Properties predicted by machine learning for known or invented materials (not calculations):

compound	symmetry	functional	remark	result
Ba2ScAlO5(211)	I4/mcm	ML-r2SCAN	-	surface formation energy 0.97 J m-2
K2Ga7Sn	P-4m2	ML-r2SCAN	-	ρ(300 K) 24.2 μΩ cm
amorphous Si–Al–B–Hf–O–N (27.6 at.% Si, 5.9 at.% Al, 3.2 at.% B, 2.8 at.% Hf, 32.7 at.% O and 27.8 at.% N)	-	ML-r2SCAN+rVV10	a learned potential made the glass	mass per unit volume 3.24 g/cc
amorphous P66Zr34 oxide	-	ML-r2SCAN	a learned potential made the glass	ε_s 8.2